A fitted model's guesses for materials that may not exist (not calculations)

| Formula | Symmetry | System | Method | Remark | Result |
|---|---|---|---|---|---|
| RuAl(110) on MgF2(110) (rutile structure) | - | - | ML-r2SCAN+rVV10 with HSE06 band edges | - | Schottky barrier height for electrons 2.86 eV |
| Mn2CuMgScTe4 | Cm | - | ML-DFT-r2SCAN | - | isotopically pure average lattice thermal conductivity at 300 K (r2SCAN, BTE) 1.70 W/mK |
| TiPt3 contact to O-terminated diamond (100) | - | - | ML-r2SCAN with HSE06 band edges | this method failed a lab check | Schottky barrier height for electrons 3.24 eV |
| ThNi3Si2 | Imma | - | ML-DFT-r2SCAN | - | intrinsic resistivity at 300 K 39.0 μΩ·cm |
| tetragonal SbGa2Se4 | #126 | - | ML-DFT-r2SCAN | - | isotopically pure average lattice thermal conductivity at 300 K (r2SCAN, BTE) 2.61 W/mK |
| ZrNbO5 | P-1 | - | ML-DFT-r2SCAN | - | predicted E_g 2.53 eV |
| V-terminated V3Si (001) (A15 type)/Sb (0001) interface | - | - | ML-r2SCAN+rVV10 | this method failed a lab check | ideal work of separation (W_sep) 2.02 J m-2 |
| hexagonal SrCaP2 | #189 | N on the P site | ML-r2SCAN+rVV10 with HSE06 band edges | further charges may be stable | (0/-) CTL above the VBM 0.99 eV |